Rough figures, taken from calculations and perturbed at random

{"compound": "monoclinic HfO2", "system": "Si_Hf-Li_i complex", "method": "approximate HSE06", "energy of the +1/-1 transition below the conduction band bottom [eV]": 1.03}
{"compound": "monoclinic ZrO2", "space_group": "P21/c", "system": "nearest-neighbour configuration of the Ti_Zr substitutional defect and Ge at a site normally held by Zr", "method": "approximate HSE06", "association energy for Ge_Zr(-2) + Ti_Zr(-1) → Ge_Zr–Ti_Zr(-3) [eV]": -0.17}